Learned estimates of DFT results for materials that may not exist (not calculations):

We ran ML-r2SCAN on C₂Li₂NiO₆ [P2₁/c, No. 14] (evaluated at temperature T = 300 K) and found that its k_L (no isotope scattering) is 5 W m-1 K-1.